Estimated by a model fitted to DFT

compound, space group, case, functional, result
3C-SiC, F-43m, B occupying one C site immediately neighbouring a single Al atom replacing C, ML-estimated HSE06, binding energy for Al_C(+1) + B_C(-1) → Al_C–B_C(0) 1.13 eV
α-quartz SiO2, -, first-neighbour pair formed by S occupying one O site and one K atom in place of a host Si atom, surrogate HSE06, binding energy of the -3 complex 1.05 eV
monoclinic ZrO2, P21/c, P substituting for Zr and a single Ti atom replacing Zr side by side, ML-estimated HSE06, pair binding energy for a Fermi level at the conduction band's bottom -0.24 eV
Ge-I, -, nearest-neighbor pair of substitutional P on the Ge sublattice and a N atom occupying a Ge site, estimated HSE06, "energy lowering upon pairing, N_Ge(-1) + P_Ge(+1) → N_Ge–P_Ge(0) 1.1 eV"
polar orthorhombic HfO2, -, interstitial Li next to interstitial O, estimated HSE06, binding energy (positive if they attract) (Fermi level at the conduction band's bottom) 0.36 eV
wurtzite GaN, -, Cd on Ga's site next to Na on Ga's site, ML-predicted HSE06, neutral complex dissociation energy 0.61 eV
HfZrO4, Pc, "Mg replacing a Hf atom paired with a Co_i interstitial, an ordered alloy", ML-predicted HSE06, equilibrium binding energy at mid-gap 1.4 eV
2H-AlN, -, Al monovacancy directly beside the Cr_i defect, ML-HSE06, binding energy (positive if they attract) (v_Al(0) + Cr_i(+2) → v_Al–Cr_i(+2)) 3.75 eV
zinc-blende GaAs, -, complex of C substituting for As and Mo on the Ga site, ML-HSE06, stabilization energy of the pair in C_As(-1) + Mo_Ga(0) → C_As–Mo_Ga(-1) 0.12 eV
Si-I, -, defect pair of a substitutional vanadium dopant and nickel at an interstitial site, ML-HSE06, E_bind (positive = bound) for vanadium_{Si}⁻¹ + Niᵢ⁰ → (vanadium_{Si}-Niᵢ)⁻¹ 0.3 eV
α-Al2O3, -, Cu interstitial paired with Lu on the Al sublattice at nearest-neighbour distance, ML-HSE06, binding energy of the complex formed via Lu_Al(0) + Cu_i(+2) → Lu_Al–Cu_i(+2) 0.19 eV
hexagonal La2O3, P-3m1, Mg_La-V_La pair, ML-HSE06, binding energy (positive if they attract) (Fermi level at the conduction band's bottom) -0.13 eV